Approximate values: calculated results with some random noise added.

Note that the approximate r²SCAN donor level (+/0) above E_v for a germanium–vacancy defect pair (Ge_Al–V_Al) in 2H-aluminium nitride is 1.1 eV.
We consider a carbon–tin defect pair (C_P–Sn_In) in zincblende indium monophosphide, for which the approximate HSE complex binding energy (C_P^- + Sn_In^+ → (C_P–Sn_In)^0, > 0 is attractive) is about 0.4 eV.
What does approximate PBE0 give for the complex binding energy (B_Si^- + P_Si^+ → (B_Si–P_Si)^0, > 0 is attractive) of a boron–phosphorus defect pair (B_Si–P_Si) in hafnon (hafnium(IV) silicate)? 0.6 eV.
Density functional theory with approximate r²SCAN puts the 3D migration energy barrier E_m for diffusion of the Ge_W-V_W complex in bcc wolfram (#229) at 1.78 eV.
In the case of a nitrogen–vacancy defect pair (N_O–V_O) in cubic yttrium sesquioxide (#206), the lowest total energy found for defects 3.93 Å apart minus that of the nearest pair in the +1 charge state from approximate r²SCAN is about 0.28 eV.
The table lists the approximate r²SCAN vacancy formation energy (VFE) for diffusion of the Re_Mo-V_Mo complex in bcc molybdenum (#229) as 3.76 eV.
Approximate PBE0 predicts the metastable double donor level (2+/+) above E_v for F on O's site next to a vacancy of N in Si2N2O (Cmc21) (remark: F_O–v_N can rearrange into a lower defect) to be 2.5 eV.
With the approximate HSE functional, the complex binding energy (neutral defects, > 0 is attractive) for a carbon–oxygen defect pair (C_Si–O_i) in elemental silicon-I works out to 0.88 eV.
